Estimates from a network trained on simulations for known or invented materials (not first-principles results):

* Sc-Rh-Al compound Sc4Rh2Al5 (P2/m): ML-DFT-r2SCAN absorptive part ε2 of the complex permittivity for 633 nm light 15.9
* Sc-Mg-Au compound Sc5Mg4Au (P4/mmm): ML-DFT-r2SCAN absorptive part ε2 of the complex permittivity for 633 nm light 14.5
* zinc iridium silicide Zn2Ir3Si2 (R-3m): ML-DFT-r2SCAN absorptive part ε2 of the complex permittivity for 633 nm light 15.7
* YFe5 (F-43m): ML-DFT-r2SCAN absorptive part ε2 of the complex permittivity for 633 nm light 26.4
* ScMo4P12 (Im-3): ML-DFT-r2SCAN absorptive part ε2 of the complex permittivity for 633 nm light 13.9
* Ti6Ni5Ir (C2/m): ML-DFT-r2SCAN absorptive part ε2 of the complex permittivity for 633 nm light 18.2
* Pd-Zn-Al compound Pd6ZnAl (P4/mmm): ML-DFT-r2SCAN absorptive part ε2 of the complex permittivity for 633 nm light 25.2
* Ta-Hf-Ga compound Ta5Hf4Ga (P4/mmm): ML-DFT-r2SCAN absorptive part ε2 of the complex permittivity for 633 nm light 16.4
* Fe-Co-Ni compound FeCo14Ni (Amm2): ML-DFT-r2SCAN absorptive part ε2 of the complex permittivity for 633 nm light 25.4
* Ca8Au2Al (C2/m): ML-DFT-r2SCAN absorptive part ε2 of the complex permittivity for 633 nm light 10.4
* Pt-Cu compound PtCu2 (C2/m): ML-DFT-r2SCAN absorptive part ε2 of the complex permittivity for 633 nm light 20.5
* magnesium silver nitride Mg2AgN (Cmcm): ML-r2SCAN+rVV10 absorptive part ε2 of the complex permittivity for 633 nm light 11.4
* magnesium vanadium phosphide MgV6P4 (P-6m2): ML-DFT-r2SCAN absorptive part ε2 of the complex permittivity for 633 nm light 22.3
* Ca-Sr compound CaSr (R-3m): ML-DFT-r2SCAN absorptive part ε2 of the complex permittivity for 633 nm light 5.0
* U-In-Ir-Pd compound U3In2Ir9Pd3 (Pm): ML-DFT-r2SCAN absorptive part ε2 of the complex permittivity for 633 nm light 29.9
* Sr2PdGa12 (P4/mmm): ML-DFT-r2SCAN absorptive part ε2 of the complex permittivity for 633 nm light 24.1